Within ML-r2SCAN meta-GGA, cubic Mg45NbCo4 in Fd-3m, no. 227 is found to have a C_abs/V of a small sphere in water (400–700 nm) of 9.3 μm²/μm³.